formula; symmetry; theory; effective mass of holes [m₀]
NSbSr₃; No. 194; ML-r2SCAN; 0.321
FeMnO₁₄P₄V; No. 1; ML-r2SCAN+U; 13.4
Cs2MgCdBr6; Fm-3m; ML-r2SCAN+rVV10; 1.35
MgTl2Te2Se2; C2; ML-r2SCAN+rVV10; 0.54
potassium cerium lutetium sulfide (K₂CeLuS₄); No. 10; ML-r2SCAN+rVV10; 36
Ag2MnF8; P-3m1; ML-r2SCAN+U; 1.82
intermetallic LiTaOsSn; No. 216; ML-r2SCAN; 0.55
Ac2NpFe6OsO18; P1; ML-r2SCAN; 8.1
cesium rubidium tin hydride (Cs₃Rb₃Sn₂H₁₄); No. 2; ML-r2SCAN; 3.3
BCuO₂; No. 82; ML-r2SCAN; 7.5
Ge₄₀Si₈Sn; No. 55; ML-r2SCAN; 0.32
Br₄H₁₂Zn₁₁; No. 9; ML-r2SCAN+rVV10; 2.08
Na₄O₇P₂; No. 14; ML-r2SCAN; 16.0
iron titanium silicide (Fe₂TiSi); No. 225; ML-r2SCAN; 0.60
As₂O₅S₇Ti₃V; No. 4; ML-r2SCAN+U; 13.6
B₂CaH₈; No. 5; ML-r2SCAN; 1.53
cesium thallium manganese chloride (CsTlMnCl₆); No. 149; ML-r2SCAN+U+rVV10; 13.7
Rb4InHf2ZrSbO12; P3m1; ML-r2SCAN; 3.3
BrC₁₁KN₄Na₁₄O₂Pt; No. 12; ML-r2SCAN+rVV10; 4.3
Br₂CoH₂; No. 12; ML-r2SCAN+U+rVV10; 2.29
B₇ClCo₃O₁₃; No. 161; ML-r2SCAN+U; 13.7
C₃H₈ClNO₄; No. 14; ML-r2SCAN+rVV10; 11.1
CdCu₂In₂MnO₆; No. 15; ML-r2SCAN+U+rVV10; 3.9
lanthanum calcium titanium oxide (La₁₀CaTi₇O₃₀); No. 143; ML-r2SCAN; 4.3